# Properties predicted by machine learning for possibly hypothetical materials (not simulated directly)

Ta₂VMn₃ in P6₃/mmc by ML-r2SCAN meta-GGA → shear modulus 104 GPa
Pr2Rh2Cu3 in C2/m by ML-r2SCAN meta-GGA → shear modulus 31.6 GPa
Sr₃Ca₂Pb₅I₅N₅ in Imma by ML-r²SCAN+rVV10 → shear modulus 20.2 GPa
Y2IrPdIn4 in Amm2 by ML-r2SCAN meta-GGA → shear modulus 36.5 GPa
Sc₅ZrCu₄ in P4/mmm by ML-r2SCAN meta-GGA → shear modulus 42.5 GPa
ZrAu₂In in F4̄3m by ML-r2SCAN meta-GGA → shear modulus 23.4 GPa
Sc5SiS5 in P-4m2 by ML-r²SCAN+rVV10 → shear modulus 62 GPa
PdLi₅Ga₂ in I4/mmm by ML-r2SCAN meta-GGA → shear modulus 26.4 GPa
YMg₄Ge₂ in Cmmm by ML-r2SCAN meta-GGA → shear modulus 37.1 GPa
PaAsSe in P2₁/m by ML-r2SCAN meta-GGA → shear modulus 54 GPa
Li2ThCl8 in C2/m by ML-r²SCAN+rVV10 → shear modulus 6.2 GPa
Ca₄TaZn₃ in Pmm2 by ML-r2SCAN meta-GGA → shear modulus 18.2 GPa
Ag₄Pd₁₀AuF₃ in P4̄m2 by ML-r2SCAN meta-GGA → shear modulus 31.6 GPa
YRh₂Ga₂ in I4/mmm by ML-r2SCAN meta-GGA → shear modulus 44.8 GPa
ZrNi₄Al₈ in I4/mmm by ML-r2SCAN meta-GGA → shear modulus 100 GPa
Sr₇Rh₆O₂₁ in R3̄ by ML-r2SCAN meta-GGA → shear modulus 49 GPa
CoTi₂S₄ in C2/m by ML-r2SCAN meta-GGA → shear modulus 58 GPa
NiIr₇Si₈ in Pm by ML-r2SCAN meta-GGA → shear modulus 107 GPa
Pb2(GeO3)F2 in Pbcn by ML-r2SCAN meta-GGA → shear modulus 22.8 GPa
Nb₄In₆MgSc in P3̄m1 by ML-DFT (PBEsol) → shear modulus 55 GPa
La₃Si₃AsRhAu₃ in P2₁/c by ML-r2SCAN meta-GGA → shear modulus 45.0 GPa
Cu₂Ge₂AsP₃ in C2 by ML-r2SCAN meta-GGA → shear modulus 24.8 GPa
CaH(FH) in Pnma by ML-r2SCAN meta-GGA → shear modulus 32.4 GPa
MnZnIn₄Se₄S₄ in Cm by ML-r²SCAN+rVV10 → shear modulus 17.9 GPa
Tl₂Mn₂SnSe₆ in C2/m by ML-r²SCAN+rVV10 → shear modulus 18.1 GPa
Al₁₅BC₈S₈ in C2 by ML-r2SCAN meta-GGA → shear modulus 78 GPa
CoSn(SO4)2 in P-1 by ML-r²SCAN+U → shear modulus 29.4 GPa
La8Sc8SbAsSe12Te8I2 in P1 by ML-r2SCAN meta-GGA → shear modulus 25.8 GPa
Na₃AuTe₂Br₁₂ in P1̄ by ML-r²SCAN+rVV10 → shear modulus 6.0 GPa
Co₄GeN in P3m1 by ML-r2SCAN meta-GGA → shear modulus 75 GPa
TaSi in Cmcm by ML-r2SCAN meta-GGA → shear modulus 100 GPa
C₁₀H₁₀Cl₂HgN₆O₂ in P1̄ by ML-r²SCAN+rVV10 → shear modulus 6.1 GPa